Estimates for ideal, clean interfaces

| Formula | Method | Remark | Work of separation W_sep [J m⁻²] |
|---|---|---|---|
| Co(0001) on ZrSi(210) (FeB structure) | ML-estimated r2SCAN+rVV10 | this method has passed no lab check, and failed one on pairs that react | 3.61 |
| tetragonal Nb3Si2(110)/AlB2-type ThNi2(10-10) junction | ML-estimated r2SCAN+rVV10 | - | 5.01 |